Within ML-DFT (r2SCAN), a dilute Rh solute in Au in Fm-3m is found to have an E_sol relative to the pure solute element of 0.53 eV.